A fitted model's guesses for materials that may not exist (not simulated directly).

Crystal  Space group  Case  Method  Remark  Result
TlInF₆  #148  -  ML-DD-r2SCANH with spin-orbit coupling  -  excess of the least direct gap over the band gap by DD-r2SCANH 0.009 eV
Ba₂B₄Te₁₃  #14  N_Te, defect formation energy minimized over growth conditions  ML-r2SCAN with HSE06 band edges  further charges may be stable  formation energy with Fermi level at valence band top (charge +1) 3.21 eV
ThScInBi  P63/mmc  -  ML-r2SCAN  -  interband ε2 (5 eV) 9.4
ZnMn₄S₈  #166  -  ML-r2SCAN  -  resistivity times mean free path along best axis 33.4 ×10⁻¹⁶ Ω m²
Tl2HgCdInTa3O14  C2/c  -  ML-r2SCAN+rVV10 shifted to the HSE06 gap  -  refractive index at 589 nm 2.39
YN(100)/LiF(100) junction  -  -  ML-r2SCAN+rVV10  -  shortest distance across 2.25 Å
Mg₂CdHg₆S₉  #2  Li_Mg  ML-HSE06  further charges may be stable  transition level below conduction band (0/-1) 1.28 eV
Ca₂TbBr₄Cl₃  #111  -  ML-r2SCAN+rVV10  -  hole density of states mass 3.37 m_e
GaMn₂Si₂  #139  -  ML-r2SCAN  -  volume 13.3 Å³/atom
NbVCo  #74  -  ML-r2SCAN  -  states at the Fermi level 0.98 per eV per atom
Fr₂SbF₆  #164  -  ML-r2SCAN  -  electron mass (in the ab plane) 1.88 m_e
Ca₂AgFeF₈  #2  300 K  ML-r2SCAN  -  frequency below which heat is carried (50%) 54.5 cm-1
MgCuAs₂O₇  #14  -  ML-r2SCAN and HSE06  -  strongest infrared line's intensity 915 km/mol
MgPd14Sn  P4/mmm  -  ML-r2SCAN  -  Debye temperature 278 K
ZnCoSnF₆  #149  300 K  ML-r2SCAN+U  -  heat capacity weighted anharmonic linewidth percent of frequency 6.56
Nb₂Se(100)/Ru(101̄1) junction, coincidence cell 3  -  -  ML-r2SCAN+rVV10  -  contact potential -1.06 eV